Properties predicted by machine learning (not first-principles results).

ML-r²SCAN+rVV10 gives Si0.244C0.537N0.22:H glass (18 at.% H, density 2.571 g/cm³) (remark: a learned potential made the glass) a formation energy per atom of -0.1 eV per atom.
ML-r2SCAN predicts that N-Al-Si glass (26 at.% Al and 4 at.% Si, balance N) (remark: a learned potential made the glass) has a formation energy per atom of -0.9 eV per atom.
ML-r²SCAN+rVV10 predicts that amorphous Si59Ti21Al20 oxide (remark: a learned potential made the glass) has a formation energy per atom of -3.1 eV per atom.
ML-r²SCAN+rVV10 predicts that H-Zr-Sr-C glass (17 at.% Zr, 17 at.% Sr and 14 at.% C, balance H, density 2.217 g/cm³) (remark: a learned potential made the glass) has a formation energy per atom of -0.5 eV per atom.
ML-r²SCAN+rVV10 predicts that SiAlON glass (27.1 at.% Si, 16.6 at.% Al, 10.1 at.% O and 46.1 at.% N) (remark: a learned potential made the glass) has a formation energy per atom of -1.5 eV per atom.
ML-r2SCAN predicts that Ti-P glass (43 at.% P, balance Ti) (remark: a learned potential made the glass) has a formation energy per atom of -0.9 eV per atom.
ML-r²SCAN+rVV10 predicts that amorphous C74Si26 oxynitride with 43% N (remark: a learned potential made the glass) has a formation energy per atom of -1.5 eV per atom.
ML-r²SCAN+rVV10 predicts that amorphous Zr54H31N15 at 2.170 g/cm³ (remark: a learned potential made the glass) has a formation energy per atom of -0.8 eV per atom.
ML-r²SCAN+rVV10 predicts that boron zinc silicon oxide glass (Zn/(B+Zn+Si) = 0.2, Si/(B+Zn+Si) = 0.2) (remark: a learned potential made the glass) has a formation energy per atom of -2.5 eV per atom.
ML-r2SCAN gives Mn-B-Co glass (29 at.% B and 26 at.% Co, balance Mn) (remark: a learned potential made the glass) a formation energy per atom of -0.1 eV per atom.
ML-r2SCAN predicts that amorphous Co46Zr22B19Cr13 (remark: a learned potential made the glass) has a formation energy per atom of -0.1 eV per atom.
ML-r²SCAN+rVV10 predicts that lead aluminum boron tellurium oxide glass (Al/(Pb+Al+B+Te) = 0.2, B/(Pb+Al+B+Te) = 0.17, Te/(Pb+Al+B+Te) = 0.15) (remark: a learned potential made the glass) has a formation energy per atom of -1.9 eV per atom.
ML-r²SCAN+rVV10 predicts that amorphous B52H39N9 at 1.426 g/cm³ (remark: a learned potential made the glass) has a formation energy per atom of -0.2 eV per atom.
ML-r²SCAN+rVV10 gives amorphous Al56H32Ni12 at 1.830 g/cm³ (remark: a learned potential made the glass) a formation energy per atom of -0.1 eV per atom.
ML-r²SCAN+rVV10 predicts that silicon lanthanum titanium oxide glass (La/(Si+La+Ti) = 0.21, Ti/(Si+La+Ti) = 0.06) (remark: a learned potential made the glass) has a formation energy per atom of -3.2 eV per atom.
ML-r²SCAN+rVV10 gives bismuth lead oxide glass (Pb/(Bi+Pb) = 0.35) (remark: a learned potential made the glass) a formation energy per atom of -1.2 eV per atom.